# Values estimated by a neural network (not simulated directly)

We ran ML-r2SCAN meta-GGA on a MgCuB₂(001) slab (Cc, #9) and found that its workfunction is 4.03 eV.
When Sr₇ZnGe₈O₂₄ (P4̄m2, #115) is calculated with ML-r²SCANh, the formation enthalpy is -2.39 eV per atom.
We ran ML-r²SCAN with HSE06's shift on amorphous Si₀.₇₇Sr₀.₁₂Hf₀.₁₁O₁.₈₈ (remark: a learned potential made the glass; this method failed a lab check) and found that its estimated Tauc gap is 6.48 eV.
We ran ML-r2SCAN meta-GGA on the V₂Ga₅/ZnS(110) metal-semiconductor junction and found that its interfacial energy is 1.08 J/m^2.